Predictions of a model fitted to DFT for materials that may not exist.

[ML-HSE06] triclinic KNaSi2O5 (space group P-1), O-site vacancy (remark: further charges may be stable): (0/-1) level relative to the valence band maximum = 6.44 eV
[ML-r2SCAN with HSE06 band edges] orthorhombic HfSnO4 (space group Cmmm), Hf-site Ce (remark: further charges may be stable): (0/-1) level relative to the valence band maximum = 3.46 eV
[ML-r2SCAN with HSE06 band edges] monoclinic ordered GaTa0.5Nb1.5O6 (space group Cm), Nb-site Mo (remark: further charges may be stable): (0/-1) level relative to the valence band maximum = 1.45 eV
[ML-r2SCAN+rVV10 with HSE06 band edges] trigonal NiO2 (space group P-3m1), Ni-site Gd (remark: further charges may be stable; 4f levels left out): (0/-1) level relative to the valence band maximum = 1.59 eV
[ML-HSE06] AuAsS4 (space group P-1), Au vacancy (remark: further charges may be stable): (0/-1) level relative to the valence band maximum = 1.12 eV
[ML-DD-RSH-CAM] cubic SrAl2ThO6 (space group Fm-3m), antisite Al on the Sr sublattice (remark: further charges may be stable): (0/-1) level relative to the valence band maximum = 5.88 eV
[ML-DD-RSH-CAM] orthorhombic Os2Si3 (space group Pbcn), Si-site Al (remark: further charges may be stable): (0/-1) level relative to the valence band maximum = 0.00 eV
[ML-DD-RSH-CAM] cubic Ca6HfO8 (space group Fm-3m), Ca-site La (remark: further charges may be stable): (0/-1) level relative to the valence band maximum = 7.22 eV
[ML-HSE06] AgBaP (space group P4/nmm), P vacancy (remark: further charges may be stable): (0/-1) level relative to the valence band maximum = 0.73 eV
[ML-DD-RSH-CAM] cubic ordered CdTe0.75Se0.25 (space group P-43m), Cd-site Li (remark: further charges may be stable): (0/-1) level relative to the valence band maximum = 0.08 eV
[ML-HSE06] rhombohedral CuRhO2 (space group R-3m), O-site F (remark: further charges may be stable): (0/-1) level relative to the valence band maximum = 1.72 eV
[ML-DD-RSH-CAM] SrMoO4 (space group I41/a), interstitial H (remark: further charges may be stable): (0/-1) level relative to the valence band maximum = 6.06 eV
[ML-r2SCAN+rVV10 with HSE06 band edges] monoclinic Sr3Si2As4 (space group C2/c), As-site S (remark: further charges may be stable): (0/-1) level relative to the valence band maximum = 1.56 eV
[ML-r2SCAN with HSE06 band edges] La2WO6 (space group Pmn21), Mg on La's site (remark: further charges may be stable): (0/-1) level relative to the valence band maximum = 1.16 eV
[ML-r2SCAN with HSE06 band edges] rhombohedral Ba3Sc4O9 (space group R-3m), Sc-site Mg (remark: further charges may be stable): (0/-1) level relative to the valence band maximum = 0.77 eV
[ML-HSE06] chalcopyrite MgSnSb2, Sn-site vanadium (remark: further charges may be stable): (0/-1) level relative to the valence band maximum = 0.13 eV
[ML-DD-RSH-CAM] hexagonal Ba3MgSb2O9 (space group P63/mmc), Mg-site Ca (remark: further charges may be stable): (0/-1) level relative to the valence band maximum = 5.85 eV
[ML-HSE06] CuPd2F6 (space group Pbca), Cu vacancy (remark: further charges may be stable): (0/-1) level relative to the valence band maximum = 1.18 eV
[ML-r2SCAN+rVV10 with HSE06 band edges] monoclinic ordered Cd0.5Zn0.5Te (space group Cm), Te-site F (remark: further charges may be stable): (0/-1) level relative to the valence band maximum = 1.09 eV
[ML-r2SCAN+rVV10 with HSE06 band edges] orthorhombic MnHgSeCl (space group Pmma), Mn-site vacancy (remark: further charges may be stable): (0/-1) level relative to the valence band maximum = 0.62 eV
[ML-HSE06] orthorhombic ordered InAs0.75P0.25 (space group Pmm2), In-site Mg (remark: further charges may be stable): (0/-1) level relative to the valence band maximum = 0.02 eV
[ML-r2SCAN with HSE06 band edges] monoclinic BaSn2O3 (space group C2/c), Ba-site K (remark: further charges may be stable): (0/-1) level relative to the valence band maximum = 0.03 eV
[ML-DD-RSH-CAM] Si2Se3S (space group Cm), H on S's site (remark: further charges may be stable): (0/-1) level relative to the valence band maximum = 2.40 eV
[ML-r2SCAN with HSE06 band edges] monoclinic Sr2SbO2(PO4) (space group P21), O-site N (remark: further charges may be stable): (0/-1) level relative to the valence band maximum = 1.44 eV
[ML-r2SCAN with HSE06 band edges] orthorhombic Rb2Pt(CN)4 (space group Imma), H interstitial (remark: further charges may be stable): (0/-1) level relative to the valence band maximum = 2.95 eV
[ML-HSE06] tetragonal Sc2O3 (space group I41/amd), O-site C (remark: further charges may be stable): (0/-1) level relative to the valence band maximum = 3.06 eV
[ML-HSE06] orthorhombic Ca5Sn2As6 (space group Pbam), Sn-site Cu (remark: further charges may be stable): (0/-1) level relative to the valence band maximum = 0.07 eV
[ML-r2SCAN with HSE06 band edges] monoclinic SrSn(PO4)2 (space group C2/c), O-site N (remark: further charges may be stable): (0/-1) level relative to the valence band maximum = 2.72 eV
[ML-HSE06] Ca2LaNbO6 (space group Pc), W on Nb's site (remark: further charges may be stable): (0/-1) level relative to the valence band maximum = 4.47 eV
[ML-HSE06] triclinic CaNiP2O7 (space group P-1), O-site vacancy (remark: further charges may be stable): (0/-1) level relative to the valence band maximum = 5.17 eV
[ML-r2SCAN with HSE06 band edges] Lu2ZnSe4 (space group Pnma), Tb on Lu's site (remark: further charges may be stable; 4f levels left out): (0/-1) level relative to the valence band maximum = 2.86 eV
[ML-r2SCAN+rVV10 with HSE06 band edges] tetragonal ordered Mg0.25Cd0.75Se (space group P-4m2), Mg-site Li (remark: further charges may be stable): (0/-1) level relative to the valence band maximum = 0.27 eV